crystal & space group & case & method & remark & result \\
\hline
Sb (0001) (R-3m) on top of LiF (100) (Fm-3m) & - & - & ML-r2SCAN+rVV10 with HSE06 band edges & this method failed a lab check & Schottky barrier Φn 5.58 eV \\
PtGaTaO6 & P42nm & at 300 K & ML-DFT-r2SCAN & - & kL (no isotope scattering) 14.9 W/(m·K) \\
Nb (110)/1L h-BN contact & - & - & ML-r2SCAN+rVV10 & - & unrelaxed W_sep 1.01 J/m^2 \\
VSr3AsO8 & P-1 & for T = 300 K & ML-DFT-r2SCAN & - & kL (no isotope scattering) 1.14 W/(m·K) \\